Predictions of a model fitted to DFT for possibly hypothetical materials (not first-principles results):

stannous sulfide (Pnma) | ML-r2SCAN and r2SCAN+rVV10 | ion-clamped dielectric constant: 12.6
La2Mg6Sc3Al3TcO20 (R3m) | ML-HSE06 hybrid DFT | ion-clamped dielectric constant: 3.80
Ca₂Mn(SO₄)₂·2H₂O (P1̄) | ML-r2SCAN+U and HSE06 | ion-clamped dielectric constant: 2.63
Na₂₃In(CN₂)₁₂ (Cm) | ML-r2SCAN meta-GGA | ε∞ (r2SCAN): 2.75
MgZn₂Te₃ (C2) | ML-HSE06 hybrid DFT | ion-clamped dielectric constant: 6.50
Nd₂Zr₂Se₇ (Fd3̄m) | ML-r2SCAN meta-GGA | ion-clamped dielectric constant: 10.6
Ag₃PdF₆ (P2₁/c) | ML-r2SCAN and HSE06 | ion-clamped dielectric constant: 3.85
ScInS₂ (R3m) | ML-HSE06 hybrid DFT | ion-clamped dielectric constant: 9.1
LiZnSi₃As₅ (Ima2) | ML-r2SCAN meta-GGA | ε∞ (r2SCAN): 10.8
C₁₃H₁₀O₅ (P1̄) | ML-r2SCAN+rVV10 and HSE06 | ion-clamped dielectric constant: 3.02
hexagonal mercury monoxide | ML-r2SCAN and r2SCAN+rVV10 | ion-clamped dielectric constant: 5.73
Rb2SrUS4 (P2/m) | ML-r2SCAN meta-GGA | ε∞ (r2SCAN): 4.50
In₂Fe₂Ni₂GeO₉ (P1̄) | ML-HSE06 hybrid DFT | ion-clamped dielectric constant: 4.31
LaCrS₃ (Pnma) | ML-r2SCAN meta-GGA | ε∞ (r2SCAN): 9.8
Y2NF3 (P-4m2) | ML-r2SCAN meta-GGA | ε∞ (r2SCAN): 3.60
distrontium titanate (I4/mmm) | ML-r2SCAN meta-GGA | ε∞ (r2SCAN): 4.57
KNiPO4 (Pna21) | ML-r2SCAN+U and HSE06 | ion-clamped dielectric constant: 2.56
dipotassium hexafluorozirconate (Cmcm) | ML-HSE06 hybrid DFT | ion-clamped dielectric constant: 2.15
RbAuUSe3 (Cmcm) | ML-r2SCAN meta-GGA | ε∞ (r2SCAN): 7.04
Sr2Li3CaGa3N6 (R3m) | ML-r2SCANh | ion-clamped dielectric constant: 5.29
Zn3InRhO6 (C2/c) | ML-r2SCAN meta-GGA | ion-clamped dielectric constant: 4.96
HfTi₂GeO₈ (C2) | ML-r2SCAN meta-GGA | ion-clamped dielectric constant: 5.38
Sr₅CaBr₁₂ (C2/m) | ML-r2SCAN meta-GGA | ε∞ (r2SCAN): 2.87
Mg₂FeO₂(BO₃) (Pbam) | ML-HSE06 hybrid DFT | ion-clamped dielectric constant: 3.53